# Machine-learning estimates for known or invented materials

Within ML-r2SCAN+rVV10 with HSE06 band edges, rutile-structured MgF2(101) covered by CuZn(110) is found to have an electron barrier of 3.25 eV.
Within ML-r2SCAN+rVV10 with HSE06 band edges, rock salt-structured KBr(110) covered by Ag(001) is found to have an electron barrier of 2.16 eV.
wolframite-structured ZnWO4(010) covered by Ag(111) was studied in ML-r2SCAN+rVV10 with HSE06 band edges, where its electron barrier equals 0.68 eV.
lithium niobate-structured LiNbO3(11−20) covered by Mo(110) was studied in ML-r2SCAN+rVV10 with HSE06 band edges, where its electron barrier equals 0.87 eV.
Within ML-r2SCAN+rVV10 with HSE06 band edges, rock salt-structured KBr(110) covered by Cu3Au(111) is found to have an electron barrier of 2.47 eV.
In(101) on MgGa2O4(001) (spinel structure) was studied in ML-r2SCAN+rVV10 with HSE06 band edges, where its electron barrier equals 1.15 eV.
antifluorite-structured Li2O(110) covered by AgMg(110) was studied in ML-r2SCAN+rVV10 with HSE06 band edges, where its electron barrier equals 3.10 eV.
Within ML-r2SCAN+rVV10 with HSE06 band edges, Ga(010) on CaO(110) (rock salt structure) is found to have an electron barrier of 1.74 eV.
Within ML-r2SCAN+rVV10 with HSE06 band edges, rutile-structured SnO2(100) covered by Sn(100) is found to have an electron barrier of -0.66 eV.
Within ML-r2SCAN+rVV10 with HSE06 band edges, Pb(111) on Si3N4(0001) (β-silicon nitride structure) is found to have an electron barrier of 3.72 eV.
Within ML-r2SCAN+rVV10 with HSE06 band edges, Ni(001) on NaCl(110) (rock salt structure) is found to have an electron barrier of 2.27 eV.
ilmenite-structured ZnTiO3(0001) covered by Ga(010) was studied in ML-r2SCAN+rVV10 with HSE06 band edges, where its electron barrier equals 1.57 eV.
TiO2(110) (rutile type) covered by Pd(001) was studied in ML-r2SCAN+rVV10 with HSE06 band edges, where its electron barrier equals 0.67 eV.
Within ML-r2SCAN+rVV10 with HSE06 band edges, fluorite-structured CaF2(110) covered by Pt(111) is found to have an electron barrier of 5.62 eV.
Within ML-r2SCAN+rVV10 with HSE06 band edges, X1 oxyorthosilicate-structured La2SiO5(−101) covered by NiAl(110) is found to have an electron barrier of 2.58 eV.
Within ML-r2SCAN+rVV10 with HSE06 band edges, wurtzite-structured GaN(11−20) covered by CuZn(110) is found to have an electron barrier of 1.37 eV.
Within ML-r2SCAN+rVV10 with HSE06 band edges, W(110) on MgO(110) (rock salt structure) is found to have an electron barrier of 2.55 eV.
Within ML-r2SCAN+rVV10 with HSE06 band edges, Rh(001) on Li-ended LiAlO2(101) (γ-LiAlO2 structure) is found to have an electron barrier of 2.84 eV.
Within ML-r2SCAN+rVV10 with HSE06 band edges, zircon-structured HfSiO4(100) covered by K(110) is found to have an electron barrier of 1.52 eV.
Within ML-r2SCAN+rVV10 with HSE06 band edges, Hf-terminated orthorhombic perovskite-structured SrHfO3(010) covered by Pd(001) is found to have an electron barrier of 3.15 eV.
Si3N4(10−10) (α-silicon nitride type) covered by Ga(010) was studied in ML-r2SCAN+rVV10 with HSE06 band edges, where its electron barrier equals 3.75 eV.
Within ML-r2SCAN+rVV10 with HSE06 band edges, Sc(0001) on ZrO2(100) (polar orthorhombic hafnia structure) is found to have an electron barrier of 0.94 eV.
Within ML-r2SCAN+rVV10 with HSE06 band edges, Si-terminated X1 oxyorthosilicate-structured La2SiO5(010) covered by Sr(111) is found to have an electron barrier of 1.04 eV.
CuZn(110) on MgSiN2(100) (β-NaFeO2 structure) was studied in ML-r2SCAN+rVV10 with HSE06 band edges, where its electron barrier equals 3.28 eV.